Q: What does ML-r²SCAN+rVV10 give for glassy Zr-Te-Se-Ag (27 at.% Te, 20 at.% Se and 7 at.% Ag, balance Zr) (remark: a learned potential made the glass)?
A: The density is 6.40 g/cm³.

Q: What does ML-r²SCAN+rVV10 give for glassy niobium tungsten tellurium oxide (Nb<sub>0.35</sub>W<sub>0.33</sub>Te<sub>0.32</sub>O<sub>2.505</sub>) (remark: a learned potential made the glass)?
A: The density is 5.19 g/cm³.

Task: estimate the ML-r²SCAN+rVV10 result for non-crystalline 38.9Lu$_{2}$O$_{3}$–50HfO$_{2}$–11.1SiO$_{2}$ (mol%) (remark: a learned potential made the glass).
Answer: density 8.86 g/cm³

Q: What does ML-r2SCAN give for melt-quenched amorphous Al-Ni-Cu (28 at.% Ni and 9 at.% Cu, balance Al) (remark: a learned potential made the glass)?
A: The density is 4.82 g/cm³.

Task: estimate the ML-r²SCAN+rVV10 result for glassy tin indium niobium hafnium oxide (Sn<sub>0.57</sub>In<sub>0.24</sub>Nb<sub>0.13</sub>Hf<sub>0.06</sub>O<sub>1.945</sub>) (remark: a learned potential made the glass).
Answer: density 6.59 g/cm³

Task: estimate the ML-r²SCAN+rVV10 result for glassy barium lanthanum hafnium oxide (Ba<sub>0.39</sub>La<sub>0.33</sub>Hf<sub>0.28</sub>O<sub>1.445</sub>) (remark: a learned potential made the glass).
Answer: density 6.53 g/cm³

Q: What does ML-r²SCAN+rVV10 give for amorphous Al32La29Y21Hf18 oxide (remark: a learned potential made the glass)?
A: The density is 5.83 g/cm³.

Q: What does ML-r²SCAN+rVV10 give for amorphous Ti33Mg33Al19Si15 oxide (remark: a learned potential made the glass)?
A: The density is 3.25 g/cm³.

Task: estimate the ML-r²SCAN+rVV10 result for amorphous Si41La31Ge23Ti5 oxide (remark: a learned potential made the glass).
Answer: density 4.23 g/cm³

Q: What does ML-r²SCAN+rVV10 give for glassy Al<sub>25.6</sub>Ba<sub>13.5</sub>Si<sub>7.4</sub>O<sub>26.7</sub>N<sub>26.7</sub> (remark: a learned potential made the glass)?
A: The density is 4.02 g/cm³.

Task: estimate the ML-r²SCAN+rVV10 result for glassy Al-Si-Ti-O (cation ratio Al:Si:Ti = 76:19:5) (remark: a learned potential made the glass).
Answer: density 3.06 g/cm³

Task: estimate the ML-r²SCAN+rVV10 result for amorphous Fe50Hf50 oxide (remark: a learned potential made the glass).
Answer: density 7.76 g/cm³

Q: What does ML-r²SCAN+rVV10 give for amorphous Si83B17 oxynitride with 64% N (remark: a learned potential made the glass)?
A: The density is 2.72 g/cm³.

Task: estimate the ML-r²SCAN+rVV10 result for glassy gallium germanium silicon oxide (Ga<sub>0.74</sub>Ge<sub>0.16</sub>Si<sub>0.1</sub>O<sub>1.63</sub>) (remark: a learned potential made the glass).
Answer: density 4.72 g/cm³

Q: What does ML-r²SCAN+rVV10 give for glassy Zn-Si-La-O (cation ratio Zn:Si:La = 88:7:5) (remark: a learned potential made the glass)?
A: The density is 5.36 g/cm³.

Q: What does ML-r²SCAN+rVV10 give for amorphous Ta66Ti34 oxide (remark: a learned potential made the glass)?
A: The density is 6.57 g/cm³.

Q: What does ML-r²SCAN+rVV10 give for glassy Zr<sub>40.7</sub>O<sub>15.4</sub>N<sub>43.9</sub> (remark: a learned potential made the glass)?
A: The density is 5.57 g/cm³.

Task: estimate the ML-r²SCAN+rVV10 result for glassy Mg<sub>24.9</sub>Al<sub>21.2</sub>O<sub>48.6</sub>N<sub>5.4</sub> (remark: a learned potential made the glass).
Answer: density 2.99 g/cm³

Task: estimate the ML-r2SCAN result for melt-quenched amorphous Ni-Zr (46 at.% Zr, balance Ni) (remark: a learned potential made the glass).
Answer: density 7.68 g/cm³

Task: estimate the ML-r²SCAN+rVV10 result for glassy Ge-Se-P (32 at.% Se and 12 at.% P, balance Ge) (remark: a learned potential made the glass).
Answer: density 4.70 g/cm³

Q: What does ML-r²SCAN+rVV10 give for glassy Ge-Hf-Sb-Se (34 at.% Hf, 16 at.% Sb and 9 at.% Se, balance Ge) (remark: a learned potential made the glass)?
A: The density is 8.97 g/cm³.

Task: estimate the ML-r²SCAN+rVV10 result for glassy yttrium zirconium lutetium titanium oxide (Y<sub>0.55</sub>Zr<sub>0.26</sub>Lu<sub>0.12</sub>Ti<sub>0.07</sub>O<sub>1.665</sub>) (remark: a learned potential made the glass).
Answer: density 5.66 g/cm³

Q: What does ML-r²SCAN+rVV10 give for glassy silicon boron calcium hafnium oxide (Si<sub>0.59</sub>B<sub>0.22</sub>Ca<sub>0.13</sub>Hf<sub>0.06</sub>O<sub>1.76</sub>) (remark: a learned potential made the glass)?
A: The density is 2.69 g/cm³.

Q: What does ML-r²SCAN+rVV10 give for glassy hafnium aluminum tellurium oxide (Hf<sub>0.51</sub>Al<sub>0.35</sub>Te<sub>0.14</sub>O<sub>1.825</sub>) (remark: a learned potential made the glass)?
A: The density is 7.04 g/cm³.